Surrogate-model predictions

According to ML-r²SCAN+rVV10, P-3m1 ZrTe2(0001) on I41/amd CaCrO4(101) (remark: this method failed a lab check: work of separation) has a work of separation W_sep of 0.29 J/m². According to ML-r²SCAN+rVV10, tetragonal TaMoN (001) covered by L12 ScRh3 (100) has a work of separation W_sep of 3.11 J/m². According to ML-r²SCAN+rVV10, ReO3-type ScF3 (110) covered by monoclinic LaTaO4 (100) has a work of separation W_sep of 1 J/m². According to ML-r²SCAN+rVV10, a NiAl (110)/TiO2 (101) (anatase type) stack (remark: this method failed a lab check: a work of adhesion's change between two substrates) has a work of separation W_sep of 0.85 J/m². At the ML-r²SCAN+rVV10 level, face-centered cubic Rh (100) covered by Pu2C3-type Y2C3 (100) shows a work of separation W_sep of 3.36 J/m². According to ML-r²SCAN+rVV10, antifluorite Rh2P (110) covered by orthorhombic perovskite SrNbO3 (010) has a work of separation W_sep of 2.23 J/m². According to ML-r²SCAN+rVV10, a Fe (110)/litharge-type SnO (001) stack (remark: this method failed a lab check: a work of adhesion's change between two substrates) has a work of separation W_sep of 1.81 J/m². At the ML-r²SCAN+rVV10 level, zircon-type ZrSiO4 (100) covered by cubic BaZrO3 (100) shows a work of separation W_sep of 1.01 J/m². At the ML-r²SCAN+rVV10 level, tetragonal AgYTe2 (100) covered by MgCu2-type ScNi2 (110) (remark: this method failed a lab check: work of separation) shows a work of separation W_sep of 2.01 J/m². At the ML-r²SCAN+rVV10 level, cubic InSb (100) covered by hexagonal HfB2 (10-11) (remark: this method failed a lab check: work of separation) shows a work of separation W_sep of 1.99 J/m². At the ML-r²SCAN+rVV10 level, a Pd (111)/rock salt-type NbN (110) stack (remark: this method has passed no lab check, and failed one on pairs that react) shows a work of separation W_sep of 3.9 J/m². According to ML-r²SCAN+rVV10, spinel ZnRh2O4 (100) covered by cubic NaBr (110) has a work of separation W_sep of 0.91 J/m². At the ML-r²SCAN+rVV10 level, TiSi2 (021) (Cmcm) covered by Co2Si-type Ni2Ge (100) shows a work of separation W_sep of 2.92 J/m². According to ML-r²SCAN+rVV10, Fm-3m TaC(100) on Pna21 ZnCl2(100) (remark: this method failed a lab check: work of separation) has a work of separation W_sep of 0.85 J/m². According to ML-r²SCAN+rVV10, orthorhombic Ru5Si3 (110) covered by hexagonal Tm (0001) has a work of separation W_sep of 4.35 J/m². According to ML-r²SCAN+rVV10, hexagonal La (0001) covered by tetragonal HfH2 (112) has a work of separation W_sep of 2.37 J/m².